{"formula": "Cs3Ni6O10Br", "sg": "R3m", "xc": "ML-DFT (r2SCAN)", "largest shear d [pC/N]": 3.9}
{"formula": "ScMg2TaN4", "sg": "Pmn21", "xc": "ML-DFT (r2SCAN)", "largest shear d [pC/N]": 25.4}
{"formula": "Sr23CdNi24O72", "sg": "Cm", "xc": "ML-r²SCAN+U and HSE06", "largest shear d [pC/N]": 7.3}
{"formula": "FAlSiSe4", "sg": "I-4", "xc": "ML-DFT (r2SCAN)", "largest shear d [pC/N]": 14.5}
{"formula": "InMg2SbO6", "sg": "P-4m2", "xc": "ML-DFT (r2SCAN)", "largest shear d [pC/N]": 3.5}
{"formula": "ScMo3(BO3)4", "sg": "R32", "xc": "ML-r²SCAN+U and HSE06", "largest shear d [pC/N]": 6.7}
{"formula": "Nb2Ni2GaSb", "sg": "I-42d", "xc": "ML-DFT (r2SCAN)", "largest shear d [pC/N]": 2.99}
{"formula": "Mg2Al2Po5", "sg": "Cmc21", "xc": "ML-DFT (r2SCAN)", "largest shear d [pC/N]": 8.9}
{"formula": "MgZn2S3", "sg": "Cc", "xc": "ML-DFT (r2SCAN)", "largest shear d [pC/N]": 4.6}
{"formula": "CaNi(SeO3)2", "sg": "Cmc21", "xc": "ML-r²SCAN+U and HSE06", "largest shear d [pC/N]": 19.0}
{"formula": "Tl3PS3", "sg": "R3m", "xc": "ML-r²SCAN+rVV10 and r²SCAN", "largest shear d [pC/N]": 39}
{"formula": "PbBi2Nb2O9", "sg": "Cmc21", "xc": "ML-DFT (r2SCAN)", "largest shear d [pC/N]": 205}
{"formula": "BaSiAl2Se6", "sg": "P1", "xc": "ML-DFT (r2SCAN)", "largest shear d [pC/N]": 25.9}
{"formula": "Sr3NbMnCrO8", "sg": "Amm2", "xc": "ML-r²SCAN+U and HSE06", "largest shear d [pC/N]": 6.9}
{"formula": "Po2SO7", "sg": "Pmn21", "xc": "ML-r²SCAN+rVV10 and r²SCAN", "largest shear d [pC/N]": 31.2}
{"formula": "Sc3GaO6", "sg": "Cmc21", "xc": "ML-r²SCAN+U and HSE06", "largest shear d [pC/N]": 8.5}
{"formula": "HgAl4As4Se", "sg": "R3m", "xc": "ML-DFT (r2SCAN)", "largest shear d [pC/N]": 3.08}
{"formula": "CuGaSiSe4", "sg": "I-4", "xc": "ML-DFT (r2SCAN)", "largest shear d [pC/N]": 3.22}
{"formula": "Ca3GdMnCrO8", "sg": "Amm2", "xc": "ML-r²SCAN+U and HSE06", "largest shear d [pC/N]": 4.0}
{"formula": "Ca3Dy4O9", "sg": "R32", "xc": "ML-DFT (r2SCAN)", "largest shear d [pC/N]": 6.4}
{"formula": "Ti3Ni4Sb4", "sg": "I-42m", "xc": "ML-DFT (r2SCAN)", "largest shear d [pC/N]": 5.4}
{"formula": "SeOBr4", "sg": "I4", "xc": "ML-r²SCAN+rVV10 and r²SCAN", "largest shear d [pC/N]": 35}
{"formula": "LaRhS2F2", "sg": "P4mm", "xc": "ML-DFT (r2SCAN)", "largest shear d [pC/N]": 7.8}
{"formula": "ScAgS2", "sg": "P3m1", "xc": "ML-DFT (r2SCAN)", "largest shear d [pC/N]": 36}